Approximate values from a learned model for real and hypothetical materials (not simulated directly)

Hf₃Nb/a-HfSiO₄ stack by ML-r2SCAN (remark: a learned potential made the glass) → unrelaxed work of separation 3.02 J/m²
RhScSb (space group F4̄3m, #216) by ML-PBEsol + spin-orbit coupling → resistivity at 300 K 29.5 μΩ cm
Zn₉Ru₂Y₃ (space group Immm, #71) by ML-r2SCAN → shear modulus 44.2 GPa
Ga₃Mg₂As₃Te₂ (space group Imm2, #44) by ML-r²SCAN+rVV10 → shear modulus 26.8 GPa
SnFeZrK₄Te₇ (space group C2, #5) by ML-optB86b-vdW → formation energy -0.73 eV per atom
(010) NiSc₂As surface (space group Pmc2₁, #26) by an ML model of the study of adsorption in HSE06 (starting from r²SCAN's structures) → adsorption energy of N by HSE06 -1.25 eV
Cu₂SmLiP₂ (space group P3̄m1, #164) by ML-r2SCAN → bulk modulus 98 GPa
C₇H₁₁NNiO₈ (space group P1̄, #2) by ML-r²SCAN+U → hole mass 9.0 m_e
Sc₄Mn₃LaO₁₂ (space group Im3̄, #204) by ML-r²SCAN+U → mean electron effective mass 6.0 electron masses
MoBa/a-HfO₂ stack by ML-r2SCAN (remark: a learned potential made the glass) → unrelaxed work of separation 2.30 J/m²
Zn₂Zr₈Y (space group C2/m, #12) by ML-r2SCAN → plasma frequency 2.19 eV
Cr₆Sb₈O₂₅ (space group P1̄, #2) by ML-HSE06 → electronic permittivity 4.79
CoCrLi₄P₄O₁₄ (space group P2₁/c, #14) by ML-HSE06 → electronic permittivity 2.68
GaLiCs₂As₂ (space group P6₃/mcm, #193) by ML-HSE06 → estimated band gap 1.22 eV
MgMo/a-HfSiO₄ stack by ML-r2SCAN (remark: a learned potential made the glass) → unrelaxed work of separation 1.41 J/m²
Au(110) contact to 1L PtS₂ by ML-r²SCAN+rVV10 → unrelaxed work of separation 0.92 J/m²